Task: estimate the ML-DFT (r2SCAN) result for tetragonal magnesium fluoride (space group P42/mnm).
Answer: shear modulus 53 GPa

Q: What does ML-r²SCAN+rVV10 give for NAs (space group P213)?
A: The hole mass is 1.79 m_e.